Machine-learning estimates (not simulated directly).

1. FrBa4TiTlS2F10 (space group P-1): ML-r2SCAN average electron effective mass 12.0 m₀
2. K3Np2PuS6 (space group P-1): ML-r2SCAN+rVV10 average electron effective mass 8.1 m₀
3. K3Ga2(AsO4)3 (space group Pna2_1): ML-r2SCAN average electron effective mass 0.48 m₀
4. CsGaCl4 (space group P2_1): ML-r2SCAN+rVV10 average electron effective mass 0.63 m₀
5. FrRb2Be2TeO6 (space group P1): ML-r2SCAN average electron effective mass 2.04 m₀
6. TaNbO5 (space group C2/m): ML-r2SCAN average electron effective mass 0.75 m₀
7. NaLiReBr6 (space group P-31c): ML-r2SCAN+rVV10 average electron effective mass 6.9 m₀
8. InK(CO3)2 (space group C2/c): ML-r2SCAN+U average electron effective mass 0.77 m₀